According to ML-r²SCAN+rVV10, a-Lu0.55Al0.45Ox (remark: a learned potential made the glass) has a density of 6.84 g/cm³.